# Neural-network predictions for possibly hypothetical materials (not first-principles results)

Nb<sub>2</sub>Te<sub>6</sub>Cl bilayer
functional: ML-r²SCAN+rVV10
remark: this method failed a lab check
interfacial work of separation: 0.319 J m⁻²

rhombohedral Bi<sub>2</sub>Se<sub>3</sub>(0001)/rhombohedral SbI<sub>3</sub>(0001)
functional: ML-r²SCAN+rVV10
remark: this method failed a lab check
separation work: 0.22 J m⁻²

YHfSbO<sub>6</sub> (P-31c, No. 163)
functional: ML-DFT-r2SCAN
low-frequency dielectric constant: 14.9

Zr<sub>2</sub>MnAs<sub>2</sub>PdAu(001) surface (P4mm, No. 99)
functional: ML-DFT-r2SCAN
electron work function: 4.53 eV